Estimated by a model fitted to DFT

Within surrogate r2SCAN+rVV10, TiSi₂(010) [Cmcm] deposited on KCl(110) [Fm3̄m] (remark: this method failed a lab check: work of separation) is found to have an interface separation energy of 0.57 J/m2.
LuIr₂(100) [Fd3̄m] deposited on GeTe(100) [Fm3̄m] was studied in surrogate r2SCAN+rVV10 (remark: this method failed a lab check: work of separation), where its interface separation energy equals 2.66 J/m2.
Within surrogate r2SCAN+rVV10, TiSi(210) [Pnma] deposited on Ta(100) [Im3̄m] is found to have an interface separation energy of 3.62 J/m2.
YSe(100) [Fm3̄m] deposited on TaN(112̄0) [P6̄2m] was studied in surrogate r2SCAN+rVV10, where its interface separation energy equals 2.43 J/m2.
Within surrogate r2SCAN+rVV10, NbRu(111) [P4/mmm] deposited on VTc(111) [Pm3̄m] is found to have an interface separation energy of 5.13 J/m2.
Within surrogate r2SCAN+rVV10, AuBr(001) [P4₂/ncm] deposited on LaP(100) [Fm3̄m] is found to have an interface separation energy of 0.47 J/m2.
CoAl(110) [Pm3̄m] deposited on Ta₃AlC₂(0001) [P6₃/mmc] was studied in surrogate r2SCAN+rVV10, where its interface separation energy equals 4.89 J/m2.
Within surrogate r2SCAN+rVV10, Pd₂Ge(112̄1) [P6̄2m] deposited on NbIr(101) [P4/mmm] is found to have an interface separation energy of 3.59 J/m2.
Pnma SrCO3(001) on Cmcm Ta3N5(001) was studied in surrogate r2SCAN+rVV10, where its interface separation energy equals 1.42 J/m2.
Fd-3m YNi2(110) on Cmcm YGe(001) was studied in surrogate r2SCAN+rVV10, where its interface separation energy equals 2.77 J/m2.
Zn₂SnO₄(011) [Imma] [spinel (111)] deposited on YTaO₄(010) [P2/c] was studied in surrogate r2SCAN+rVV10, where its interface separation energy equals 1.55 J/m2.
Within surrogate r2SCAN+rVV10, Bi₂O₂Se(103) [I4/mmm] deposited on RbSmSe₂(0001) [R3̄m] is found to have an interface separation energy of 0.32 J/m2.
Within surrogate r2SCAN+rVV10, CuAl(112̄) [C2/m] deposited on CuTe(001) [Pmmn] is found to have an interface separation energy of 0.73 J/m2.
AuSn(101̄1) [P6₃/mmc] deposited on BaNb₄O₆(001) [P4/mmm] was studied in surrogate r2SCAN+rVV10, where its interface separation energy equals 1.03 J/m2.
Ta₂C(0001) [P3̄m1] deposited on Pd₃S(001) [Cmcm] was studied in surrogate r2SCAN+rVV10, where its interface separation energy equals 4.22 J/m2.
SiC(100) [F4̄3m] deposited on BiOCl(001) [P4/nmm] was studied in surrogate r2SCAN+rVV10, where its interface separation energy equals 0.71 J/m2.
Within surrogate r2SCAN+rVV10, NdN(100) [Fm3̄m] deposited on CuCrO₂(11̄02) [R3̄m] is found to have an interface separation energy of 1.35 J/m2.
TiSi(001) [Pnma] deposited on YSi(010) [Cmcm] was studied in surrogate r2SCAN+rVV10, where its interface separation energy equals 1.83 J/m2.
Cu(111) [Fm3̄m] deposited on Na₂PtO₂(001) [Immm] was studied in surrogate r2SCAN+rVV10 (remark: this method failed a lab check: work of separation), where its interface separation energy equals 0.79 J/m2.
Within surrogate r2SCAN+rVV10, Pm-3m ErMg(100) on R-3m SnSb2Te4(0001) (remark: this method failed a lab check: work of separation) is found to have an interface separation energy of 2.5 J/m2.
R-3c Zr3O(0001) on R-3m Sb2Te3(0001) was studied in surrogate r2SCAN+rVV10 (remark: this method failed a lab check: work of separation), where its interface separation energy equals 2.39 J/m2.
Within surrogate r2SCAN+rVV10, Mg(101̄0) [P6₃/mmc] deposited on RaF₂(111) [Fm3̄m] (remark: this method failed a lab check: work of separation) is found to have an interface separation energy of 0.61 J/m2.
Within surrogate r2SCAN+rVV10, NbB₂(0001) [P6/mmm] deposited on Ru₄Si₃(001) [Pnma] is found to have an interface separation energy of 5.33 J/m2.
Within surrogate r2SCAN+rVV10, Sn(110) [I4₁/amd] deposited on TaRuSb(110) [F4̄3m] (remark: this method failed a lab check: work of separation) is found to have an interface separation energy of 2.26 J/m2.
Ni₃Sn₄(001) [C2/m] deposited on Pr₂O₂Se(0001) [P3̄m1] was studied in surrogate r2SCAN+rVV10 (remark: this method failed a lab check: work of separation), where its interface separation energy equals 0.94 J/m2.
Pm-3m SrHg(110) on Amm2 KNbO3(100) was studied in surrogate r2SCAN+rVV10 (remark: this method failed a lab check: work of separation), where its interface separation energy equals 1.11 J/m2.
I4/mcm Mo2B(001) on Cmcm LaRh(010) was studied in surrogate r2SCAN+rVV10, where its interface separation energy equals 3.08 J/m2.
Ti₃SiC₂(0001) [P6₃/mmc] deposited on HfB₂(0001) [P6/mmm] was studied in surrogate r2SCAN+rVV10, where its interface separation energy equals 7.81 J/m2.
Within surrogate r2SCAN+rVV10, Ba₂CaWO₆(110) [I4/m] deposited on GeO₂(100) [P4₂/mnm] is found to have an interface separation energy of 0.87 J/m2.
P6/mmm LaCu2(10-11) on I41/a BaMoO4(101) was studied in surrogate r2SCAN+rVV10 (remark: this method failed a lab check: work of separation), where its interface separation energy equals 1.01 J/m2.
P63/mmc Cd(0001) on I-42d CuAlS2(110) was studied in surrogate r2SCAN+rVV10 (remark: this method failed a lab check: work of separation), where its interface separation energy equals 0.46 J/m2.
Pm-3m TiRe(100) on R-3m NaYS2(10-14) was studied in surrogate r2SCAN+rVV10 (remark: this method failed a lab check: work of separation), where its interface separation energy equals 1.56 J/m2.